Learned estimates of DFT results for known or invented materials:

When a-BaAgSbSe (atomic ratio Ba:Ag:Sb:Se = 18:10:27:45) is calculated with ML-r2SCAN+rVV10 (remark: a learned potential made the glass), the Young's modulus is 26.4 GPa.
When a-CrTeS (atomic ratio Cr:Te:S = 20:22:58) is calculated with ML-r2SCAN+rVV10 (remark: a learned potential made the glass), the Young's modulus is 25.1 GPa.
We ran ML-r²SCAN on TaLiTiSi amorphous alloy (atomic ratio Ta:Li:Ti:Si = 37:29:20:14) (remark: a learned potential made the glass; the modulus is about 15% above a fully relaxed glass's) and found that its Young's modulus is 95 GPa.
We ran ML-r2SCAN+rVV10 on a-ZnTeSe (atomic ratio Zn:Te:Se = 21:74:5) (remark: a learned potential made the glass) and found that its Young's modulus is 22.9 GPa.